Throughout this document, values are a machine-learned model's estimates of what the named functional would produce, not calculations or measurements. Some random noise has been added.

We consider the Cr_i defect at the plane of contact between YPt2 and Si(001) (remark: an idealized interface), for which the surrogate r2SCAN dopant segregation energy is -1.5 eV.
Surrogate r2SCAN puts the dopant segregation energy for substitutional As on the Si site at the boundary between Si(001) and a film of WC (remark: an idealized interface) at -0.5 eV.
At the surrogate r2SCAN level, the bulk-to-interface transfer energy (dopant energy at the best interface site minus that in the semiconductor) for substitutional Se on the Si site at the interface between Y and Si(111) (remark: an idealized interface) is -5.0 eV.
The surrogate r2SCAN segregation energy (energy change on moving the dopant from inside the semiconductor to its most stable interface site) for the Pt (fcc)/Ge(111) interface with one vanadium atom in an interstitial position (remark: an idealized interface) is about -2.55 eV.
